# Predictions of a model fitted to DFT for real and hypothetical materials (not simulated directly)

crystal; space group; system; theory; result
B1 Cs1 F4; Pnma, no. 62; (210) surface, from the bulk band edges; ML-DFT-HSE06; electron affinity 0.50 eV
BaZnH10C16O8; P-1, no. 2; -; ML-r2SCAN shifted to the HSE06 gap; Abbe number 20.1
ZnCdS2; P-4m2; -; ML-r2SCAN shifted to the HSE06 gap; Abbe number 13.3
Rb2Li2SnSe4; Fmm2; -; ML-DFT-r2SCAN; r2SCAN gap without the coupling 2.37 eV
Y3U3Fe4Ge14; Pmmm; -; ML-DFT-r2SCAN; states at Fermi level with spin-orbit coupling 0.526 per eV per atom
Ag3 Br1 Cl4 Zn1; P-1, no. 2; -; ML-r2SCAN+rVV10; estimated gap slope with log volume 0.31 eV
ordered SrSe0.2S0.8; C2/m, no. 12; -; ML-r2SCAN+rVV10; elastic constant (C12) 27 GPa
NbMnPd6; P4/mmm; -; ML-DFT-r2SCAN; permittivity at 633 nm (ε1) 5.3
Cu1 Fe1 Sc1 Sr1; F-43m, no. 216; -; ML-DFT-r2SCAN; interband ε2 (1 eV) 24.8
Mg2 P3 Rh3 Zr1; Amm2, no. 38; -; ML-DFT-r2SCAN; elastic constant (C12) 117 GPa
RbGaO2; P63/mmc; -; ML-DFT-r2SCAN; widest phonon gap 33 cm-1
Sc2HfS5; Pnma; -; ML-DFT-HSE06; reflectance below the gap 0.233
FrLaHf3GeTe24Cl24; P1; -; ML-r2SCAN+rVV10 shifted to the HSE06 gap; onset of direct absorption at 10 per μm 1.83 eV
Al3Rh2Zn; P4/mmm; -; ML-DFT-r2SCAN; permittivity at 633 nm (ε1) -6.3
CoMn2AuO6; C2/m; neutral Au vacancy, Au-rich; ML-DFT-r2SCAN; change of net moment 0.83 μB
La2Pd2Au; Cmmm; -; ML-DFT-r2SCAN; elastic constant (C11) 109 GPa